Estimates for ideal, clean interfaces

NdHg(110) (Pm$\bar{3}$m) grown on V$_6$Si$_5$(011) (Ibam)
functional: surrogate r2SCAN+rVV10
work of separation (WoS): 2.4 J/m²

P6/mmm SrPd5(10-10) on Pm-3m TiRe(110)
functional: surrogate r2SCAN+rVV10
work of separation (WoS): 4.6 J/m²

P-31m Ta2N(0001) on I-42m Cu2CdSnTe4(001)
functional: surrogate r2SCAN+rVV10
remark: this method failed a lab check: work of separation
work of separation (WoS): 2.6 J/m²

TiSi(110) (Pnma) grown on Pt(110) (Fm$\bar{3}$m)
functional: surrogate r2SCAN+rVV10
work of separation (WoS): 4.7 J/m²

orthorhombic LaCrO3(001)/orthorhombic LaRhO3(001) interface
functional: surrogate r2SCAN+rVV10
work of separation (WoS): 3.2 J/m²

Pd(111) (Fm$\bar{3}$m) grown on RbHoS$_2$(0001) (R$\bar{3}$m)
functional: surrogate r2SCAN+rVV10
remark: this method failed a lab check: work of separation
work of separation (WoS): 0.5 J/m²

LaRh(001) (Cmcm) grown on YGe$_3$(010) (Cmcm)
functional: surrogate r2SCAN+rVV10
work of separation (WoS): 2.9 J/m²

DyH$_2$(110) (Fm$\bar{3}$m) grown on InSb(110) (F$\bar{4}$3m)
functional: surrogate r2SCAN+rVV10
remark: this method failed a lab check: work of separation
work of separation (WoS): 1.1 J/m²

Pm-3m ZrIr3(100) on Fm-3m Au(110)
functional: surrogate r2SCAN+rVV10
work of separation (WoS): 3.9 J/m²

Sr$_2$B$_2$O$_5$(001) (P2$_1$/c) grown on RbIO$_3$(11$\bar{2}$0) (R3m)
functional: surrogate r2SCAN+rVV10
work of separation (WoS): 0.6 J/m²

Hf(0001) (P6$_3$/mmc) grown on Ga(111) (Cmce)
functional: surrogate r2SCAN+rVV10
work of separation (WoS): 3.3 J/m²

Pb(110) (Fm$\bar{3}$m) grown on CaI$_2$(0001) (P$\bar{3}$m1)
functional: surrogate r2SCAN+rVV10
remark: this method failed a lab check: work of separation
work of separation (WoS): 0.2 J/m²